Task: estimate the ML-r2SCAN meta-GGA result for Lu(SeO3)Br [Pnma].
Answer: F_vib including zero-point energy at 50 K 54 meV/atom

Task: estimate the ML-r2SCAN meta-GGA result for AgCa2SiF8 [P-1].
Answer: F_vib including zero-point energy at 50 K 54 meV/atom

Q: What does ML-r2SCAN meta-GGA give for La4V3CrCu12 [P-6m2]?
A: The F_vib including zero-point energy at 50 K is 27 meV/atom.

Q: What does ML-r2SCAN meta-GGA give for BaMg5As4 [P-3m1]?
A: The F_vib including zero-point energy at 50 K is 32 meV/atom.